# Values estimated by a neural network for possibly hypothetical materials (not calculations)

Within ML-DFT (r2SCAN), Hf in Ta at 400 K is found to have a Gibbs free energy of grain boundary segregation of -0.46 eV.
the Ta(Zr) alloy at 600 K was studied in ML-DFT (r2SCAN), where its Gibbs free energy of grain boundary segregation equals -0.53 eV.
Within ML-DFT (r2SCAN), the Ta(Zr) alloy at 450 K is found to have a Gibbs free energy of grain boundary segregation of -0.55 eV.
Within ML-DFT (r2SCAN), the Ni(In) alloy at 800 K is found to have a Gibbs free energy of grain boundary segregation of -0.73 eV.
the Ta(B) alloy at 600 K was studied in ML-DFT (r2SCAN), where its Gibbs free energy of grain boundary segregation equals -2.62 eV.
Within ML-DFT (r2SCAN), the Ni(H) alloy at 400 K is found to have a Gibbs free energy of grain boundary segregation of -0.32 eV.
Within ML-DFT (r2SCAN), the Ni(Y) alloy at 800 K is found to have a Gibbs free energy of grain boundary segregation of -1.67 eV.
the Au(Zr) alloy at 650 K was studied in ML-DFT (r2SCAN), where its Gibbs free energy of grain boundary segregation equals -0.19 eV.
Within ML-DFT (r2SCAN), the Ni(Mo) alloy at 600 K is found to have a Gibbs free energy of grain boundary segregation of -0.28 eV.
the Ni(P) alloy at 700 K was studied in ML-DFT (r2SCAN), where its Gibbs free energy of grain boundary segregation equals -1.02 eV.
the Cu(Sn) alloy at 700 K was studied in ML-DFT (r2SCAN), where its Gibbs free energy of grain boundary segregation equals -0.61 eV.
the Cu(Ba) alloy at 700 K was studied in ML-DFT (r2SCAN), where its Gibbs free energy of grain boundary segregation equals -2.29 eV.